{"formula": "Ge2 Ho1 Ni1", "sg": "Cmcm", "xc": "ML-r²SCAN", "Debye sound velocity vD [km/s]": 2.49}
{"formula": "As1 In4 P1 Sr12", "sg": "P3m1", "xc": "ML-r²SCAN", "Debye sound velocity vD [km/s]": 1.89}
{"formula": "F5 Li1 Rb1 Y1", "sg": "P2_1/c", "xc": "ML-r²SCAN", "Debye sound velocity vD [km/s]": 2.85}
{"formula": "C1 Mo3 P36 Si9", "sg": "P-1", "xc": "ML-r²SCAN", "Debye sound velocity vD [km/s]": 4.72}
{"formula": "Al1 Cu1 V1", "sg": "P4/nmm", "xc": "ML-r²SCAN", "Debye sound velocity vD [km/s]": 4.10}
{"formula": "Y4Ni3MnO12", "sg": "P-1", "xc": "ML-r2SCAN+U", "Debye sound velocity vD [km/s]": 4.25}
{"formula": "Ba1 Ge1 N2", "sg": "Cmce", "xc": "ML-r²SCAN", "Debye sound velocity vD [km/s]": 2.62}
{"formula": "Co6 Fe2 Pt5 Ti1", "sg": "Imm2", "xc": "ML-r²SCAN", "Debye sound velocity vD [km/s]": 2.82}
{"formula": "Ag4 Cu3 Hg6 La3 Pd8", "sg": "C2/m", "xc": "ML-r²SCAN", "Debye sound velocity vD [km/s]": 1.77}
{"formula": "Ac1 Au4 O2", "sg": "I4/mmm", "xc": "ML-r²SCAN", "Debye sound velocity vD [km/s]": 1.54}
{"formula": "YFeSn", "sg": "P-62m", "xc": "ML-r²SCAN", "Debye sound velocity vD [km/s]": 2.95}
{"formula": "As3 La4", "sg": "I4/mmm", "xc": "ML-r²SCAN", "Debye sound velocity vD [km/s]": 2.63}
{"formula": "Au4 B4 Pd1 Tb2", "sg": "Fmmm", "xc": "ML-r²SCAN", "Debye sound velocity vD [km/s]": 2.32}
{"formula": "Co5 In1 Y6", "sg": "Immm", "xc": "ML-r²SCAN", "Debye sound velocity vD [km/s]": 2.97}
{"formula": "ordered W0.8Mo0.2V", "sg": "P4/mmm", "xc": "ML-r²SCAN", "Debye sound velocity vD [km/s]": 2.66}
{"formula": "La1 Mn2 Ti1 V1", "sg": "I-4m2", "xc": "ML-r²SCAN", "Debye sound velocity vD [km/s]": 2.48}